Approximate values from a learned model (not first-principles results)

Q: What does ML-r2SCAN+rVV10 with HSE06 band edges give for a cubic K<sub>2</sub>Te (111)/cubic Ge (100) heterostructure, fit 3?
A: The valence offset (film less substrate) is -1.77 eV.

Task: estimate the ML-r2SCAN+rVV10 with HSE06 band edges result for Fm-3m CaO(100) on I4/mmm Rb2CaH4(001).
Answer: valence offset (film less substrate) 0.13 eV

Q: What does ML-r2SCAN+rVV10 with HSE06 band edges give for R-3m KSmS2(10-14) on I41/amd ScPO4(110) (remark: 4f levels left out)?
A: The valence offset (film less substrate) is 3.22 eV.

Q: What does ML-r2SCAN+rVV10 with HSE06 band edges give for Fd-3m ZnAl2O4(110) on I4/m Ba2CaWO6(101), fit 3?
A: The valence offset (film less substrate) is -1.41 eV.

Q: What does ML-r2SCAN+rVV10 with HSE06 band edges give for Fd-3m Gd2Sn2O7(110) on F-43m GaAs(110) (remark: 4f levels left out)?
A: The valence offset (film less substrate) is -2.78 eV.

Q: What does ML-r2SCAN+rVV10 with HSE06 band edges give for a hexagonal Si<sub>3</sub>N<sub>4</sub> (10-10)/hexagonal MoTe<sub>2</sub> (0001) heterostructure?
A: The valence offset (film less substrate) is -1.25 eV.

Q: What does ML-r2SCAN+rVV10 with HSE06 band edges give for a hexagonal YSF (10-10)/monoclinic Al<sub>2</sub>O<sub>3</sub> (100) heterostructure?
A: The valence offset (film less substrate) is 0.84 eV.

Q: What does ML-r2SCAN+rVV10 with HSE06 band edges give for a trigonal ZrS<sub>2</sub> (0001)/cubic SiGe (110) heterostructure?
A: The valence offset (film less substrate) is -0.92 eV.

Q: What does ML-r2SCAN+rVV10 with HSE06 band edges give for a tetragonal ZnAl<sub>2</sub>Te<sub>4</sub> (100)/tetragonal BaHCl (001) heterostructure?
A: The valence offset (film less substrate) is 0.02 eV.

Q: What does ML-r2SCAN+rVV10 with HSE06 band edges give for a cubic BaF<sub>2</sub> (111)/tetragonal Sm<sub>2</sub>O<sub>2</sub>Te (103) heterostructure (remark: 4f levels left out)?
A: The valence offset (film less substrate) is -5.62 eV.

Q: What does ML-r2SCAN+rVV10 with HSE06 band edges give for an orthorhombic SrY<sub>2</sub>O<sub>4</sub> (001)/cubic Si (110) heterostructure?
A: The valence offset (film less substrate) is -3.45 eV.

Q: What does ML-r2SCAN+rVV10 with HSE06 band edges give for a tetragonal ZnIn<sub>2</sub>Se<sub>4</sub> (100)/tetragonal CaHI (001) heterostructure?
A: The valence offset (film less substrate) is -0.31 eV.

Task: estimate the ML-r2SCAN+rVV10 with HSE06 band edges result for Pnnm FeAs2(101) on R-3 ZnGeO3(0001).
Answer: valence offset (film less substrate) 2.67 eV

Task: estimate the ML-r2SCAN+rVV10 with HSE06 band edges result for a cubic CaO (100)/monoclinic As<sub>2</sub>Se<sub>3</sub> (010) heterostructure.
Answer: valence offset (film less substrate) -0.24 eV

Task: estimate the ML-r2SCAN+rVV10 with HSE06 band edges result for a hexagonal GaN (10-10)/monoclinic Cu<sub>2</sub>GeS<sub>3</sub> (010) heterostructure.
Answer: valence offset (film less substrate) -1.46 eV

Q: What does ML-r2SCAN+rVV10 with HSE06 band edges give for an orthorhombic CoAsS (100)/cubic GaSb (110) heterostructure?
A: The valence offset (film less substrate) is -0.95 eV.

Q: What does ML-r2SCAN+rVV10 with HSE06 band edges give for C2/m HgCdO2(11-1) on Pnma CaTiO3(001)?
A: The valence offset (film less substrate) is 0.56 eV.

Q: What does ML-r2SCAN+rVV10 with HSE06 band edges give for P-3m1 CaO2H2(0001) on R-3m TlErS2(0001) (remark: 4f levels left out)?
A: The valence offset (film less substrate) is -2.87 eV.

Task: estimate the ML-r2SCAN+rVV10 with HSE06 band edges result for P42/nmc ZrO2(100) on Fm-3m LiCl(100), fit 2.
Answer: valence offset (film less substrate) 0.15 eV

Task: estimate the ML-r2SCAN+rVV10 with HSE06 band edges result for a cubic Na<sub>2</sub>O (111)/SiO<sub>2</sub> (100) [P4<sub>1</sub>2<sub>1</sub>2] heterostructure.
Answer: valence offset (film less substrate) 3.06 eV

Task: estimate the ML-r2SCAN+rVV10 with HSE06 band edges result for a tetragonal AgInS<sub>2</sub> (101)/orthorhombic PdP<sub>2</sub>O<sub>6</sub> (010) heterostructure.
Answer: valence offset (film less substrate) 1.67 eV

Task: estimate the ML-r2SCAN+rVV10 with HSE06 band edges result for P42/mnm MnO2(110) on F-43m GaAs(110).
Answer: valence offset (film less substrate) -1.18 eV

Task: estimate the ML-r2SCAN+rVV10 with HSE06 band edges result for a tetragonal NbBO<sub>4</sub> (110)/trigonal ZrSe<sub>2</sub> (0001) heterostructure.
Answer: valence offset (film less substrate) -3.33 eV

Q: What does ML-r2SCAN+rVV10 with HSE06 band edges give for an orthorhombic NaAlF<sub>4</sub> (010)/tetragonal AgAlTe<sub>2</sub> (110) heterostructure?
A: The valence offset (film less substrate) is -4.66 eV.